O6PtSeSr [#149] by ML-r2SCAN → mh 6 m₀